Neural-network predictions for real and hypothetical materials.

1. Sn2Ga2Sc3 (Immm, #71): ML-DFT-r2SCAN lowest plasma frequency 2.8 eV
2. Ti6CoFe5 (Immm): ML-DFT-r2SCAN lowest plasma frequency 3.6 eV
3. Sr2PdGa10 (R3): ML-DFT-r2SCAN lowest plasma frequency 3.2 eV
4. ordered Mn2Al0.5Ga0.5Ag2 (P2/m, #10): ML-DFT-r2SCAN lowest plasma frequency 3.0 eV
5. La5Au2Rh (I4/mcm): ML-DFT-r2SCAN lowest plasma frequency 2.1 eV
6. TiAl2Ca3O9 (P-3m1, #164): ML-DFT-r2SCAN lowest plasma frequency 1.8 eV
7. Mn3Si5Ag2Pd3Rh2 (Pm, #6): ML-DFT-r2SCAN lowest plasma frequency 2.4 eV
8. CuNiSb6 (C2/m, #12): ML-DFT-r2SCAN lowest plasma frequency 3.5 eV
9. CaCu8Pt4 (I4/mmm): ML-DFT-r2SCAN lowest plasma frequency 4.5 eV
10. Sr2Ge6Pd8RhAu4 (Pm): ML-DFT-r2SCAN lowest plasma frequency 2.5 eV
11. La4Nb2Te6Ir3 (I4/mmm, #139): ML-r²SCAN+rVV10 lowest plasma frequency 0.7 eV
12. InIrCa (Pnma, #62): ML-DFT-r2SCAN lowest plasma frequency 3.5 eV